Output of a DFT surrogate for materials that may not exist (not simulated directly).

ML-r²SCAN run on Mg₂Mn₃Te in Cmcm, orthorhombic finished: DOS at the Fermi level = 0.464 per eV per atom